Learned estimates of DFT results for materials that may not exist.

When the (112) Ca2MgZn3Al4 surface [P-4m2] is calculated with ML-r²SCAN, the hydrogen adsorption energy calculated with the r²SCAN functional is -0.5 eV.

When the (0001) Dy3Ca surface [P6_3/mmc] is calculated with an ML model of the study of adsorption in HSE06+D4 (starting from r²SCAN's structures), the HSE06-D4 E_ad of H is -1.2 eV.